Estimated by a model fitted to DFT

- F-43m HfPdSn(100) on Fm-3m NaI(100): ML-predicted r2SCAN+rVV10 work of interfacial separation 0.96 J/m²
- film of P4/mmm CuAu (110) on F-43m CdTe (110): ML-predicted r2SCAN+rVV10 (remark: this method failed a lab check: work of separation) work of interfacial separation 1 J/m²
- film of P63/mcm Ti5Si3 (0001) on P6/mmm YGa2 (0001): ML-predicted r2SCAN+rVV10 work of interfacial separation 3.37 J/m²
- film of Ag (001) on rock salt-type KCl (110): ML-predicted r2SCAN+rVV10 (remark: this method failed a lab check: a work of adhesion's change between two substrates) work of separation (WoS) 0.44 J/m²
- film of Sc (0001) on antifluorite-type Na2O (111): ML-predicted r2SCAN+rVV10 (remark: this method failed a lab check: a work of adhesion's change between two substrates) work of separation (WoS) 0.6 J/m²
- film of CoAl (110) on Pd-ended delafossite-type PdCoO2 (0001): ML-predicted r2SCAN+rVV10 (remark: this method has passed no lab check, and failed one on pairs that react) work of separation (WoS) 5.02 J/m²
- film of Pm-3m YbHg (110) on P4/mmm TiAlN2 (001) [rock salt (100)]: ML-predicted r2SCAN+rVV10 work of interfacial separation 1.72 J/m²
- film of Ga (010) on B-ended aluminium diboride-type HfB2 (0001): ML-predicted r2SCAN+rVV10 (remark: this method has passed no lab check, and failed one on pairs that react) work of separation (WoS) 2.99 J/m²
- film of Pm-3m YbIn (110) on F-43m InSb (110): ML-predicted r2SCAN+rVV10 (remark: this method failed a lab check: work of separation) work of interfacial separation 1.32 J/m²
- film of P63mc ZnO (10-10) on Fm-3m SrTe (100): ML-predicted r2SCAN+rVV10 work of interfacial separation 0.89 J/m²
- Fm-3m NaBr(100) on Fm-3m RbH(110): ML-predicted r2SCAN+rVV10 work of interfacial separation 0.33 J/m²
- Cmcm Zr3AlN(001) on P3121 IrGe4(10-11): ML-predicted r2SCAN+rVV10 work of interfacial separation 2.96 J/m²